Surrogate-model predictions

formula & method & remark & interface separation energy [J/m²] \\
\hline
Cr$_3$C$_2$(001) [Pnma]/AlAs(110) [F$\bar{4}$3m] interface & ML-r2SCAN+rVV10 & this method failed a lab check: work of separation & 2.9 \\
NaAlF$_4$(010) [Cmcm]/K$_3$OI(100) [Pm$\bar{3}$m] interface & ML-r2SCAN+rVV10 & - & 0.7 \\